1. Ag16Zn8HfSi7O32 in I-4, (103) surface: ML-r2SCAN surface energy per unit area 0.84 J/m2
2. SrSeO3 in P2_1/m, Ir_Sr: ML-r²SCAN with HSE06 band edges (remark: further charges may be stable) (0/1-) thermodynamic transition level above the valence band edge 3.13 eV
3. Y2SbPO8 in C2/m, Y migration by the vacancy mechanism, charge: 3, path: the easiest: ML-HSE06 on a learned potential's paths migration barrier 2.73 eV
4. Sr2Au5Ge3 in Ibam: ML-r2SCAN formation energy per atom -0.52 eV per atom
5. La2RhV3 in P6/mmm: ML-r²SCAN+rVV10 bulk modulus 77 GPa
6. Y2HfS5 in Pnma, 300 K: ML-r2SCAN isotopically pure lattice thermal conductivity 3.4 W/m-K
7. Ca6VO8 in I4/mmm: ML-r²SCAN+U bulk modulus 117 GPa
8. MgRh2Ge2O8 in Imm2: ML-r²SCAN+U, with HSE06's ε∞ total (electronic + ionic) dielectric constant 9.0